Formula & Method & Remark & Formation energy [eV/atom] \\
\hline
Si–Sc–Y–Al–O glass (20.8 at.% Si, 6.8 at.% Sc, 5.4 at.% Y, 2.9 at.% Al and 64.2 at.% O) & ML-DFT-r2SCAN & a learned potential made the glass & -3.20 \\
amorphous Si84Ti11Al5 oxide & ML-DFT-r2SCAN & a learned potential made the glass & -2.95 \\
Si–Al–Y–O–N glass (21.4 at.% Si, 15.9 at.% Al, 2 at.% Y, 43.1 at.% O and 17.6 at.% N) & ML-DFT-r2SCAN & a learned potential made the glass & -2.43 \\
Si–La–Ti–O glass (17 at.% Si, 12 at.% La, 6.4 at.% Ti and 64.7 at.% O) & ML-DFT-r2SCAN & a learned potential made the glass & -3.26 \\
amorphous As15Ge23S59Se3 & ML-r²SCAN+D3 & a learned potential made the glass & -0.20 \\
La–Y–Ta–O glass (15.8 at.% La, 12.5 at.% Y, 8.4 at.% Ta and 63.4 at.% O) & ML-DFT-r2SCAN & a learned potential made the glass & -3.42 \\
SiAsTeSe glass (atomic ratio Si:As:Te:Se = 6:16:32:46) & ML-r²SCAN+D3 & a learned potential made the glass & -0.02 \\
amorphous Si0.25Sb0.08Te0.67 & ML-r²SCAN+D3 & a learned potential made the glass & 0.02 \\
La–Si–O–N glass (24.3 at.% La, 16.2 at.% Si, 40.4 at.% O and 19 at.% N) & ML-DFT-r2SCAN & a learned potential made the glass & -2.75 \\
SiSbTeSe glass (atomic ratio Si:Sb:Te:Se = 7:8:75:10) & ML-r²SCAN+D3 & a learned potential made the glass & 0.04 \\
GeTe glass (atomic ratio Ge:Te = 58:42) & ML-r²SCAN+D3 & a learned potential made the glass & 0.07 \\
Ge–Ta–Y–O glass (25 at.% Ge, 6.2 at.% Ta, 1.3 at.% Y and 67.5 at.% O) & ML-DFT-r2SCAN & a learned potential made the glass & -2.34 \\
SiS glass (atomic ratio Si:S = 41:59) & ML-r²SCAN+D3 & a learned potential made the glass & -0.52 \\
SiAsTeSe glass (atomic ratio Si:As:Te:Se = 13:30:25:32) & ML-r²SCAN+D3 & a learned potential made the glass & -0.06 \\
Si–Al–La–Y–O–N glass (22.1 at.% Si, 11.8 at.% Al, 2.3 at.% La, 1.9 at.% Y, 49.6 at.% O and 12.4 at.% N) & ML-DFT-r2SCAN & a learned potential made the glass & -2.65 \\
amorphous Ge8Sb12Se80 & ML-r²SCAN+D3 & a learned potential made the glass & -0.04 \\